glassy Ta–Zr–Si–O (12.2 at.% Ta, 10.6 at.% Zr, 8.5 at.% Si and 68.7 at.% O) / ML-r2SCAN+rVV10 (remark: a learned potential made the glass) / Young's modulus (Y) 90 GPa
crystalline Nb₃W/HfSiO₄, interfacial oxygen 7 nm⁻² / ML-r2SCAN (remark: a learned potential made the glass) / unrelaxed work of adhesion 1.70 J m⁻²
Sr3LaTi4Ru2O15 (space group P-1), neutral O vacancy, O-rich / ML-r2SCAN / E_form 4.64 eV
K₂AgSb (space group Cmcm), boron dopant on an antimony site (BSb), defect formation energy minimized over growth conditions / ML-r2SCAN+rVV10 with HSE06 band edges (remark: further charges may be stable) / defect formation energy E^f for a mid-gap Fermi level 4.15 eV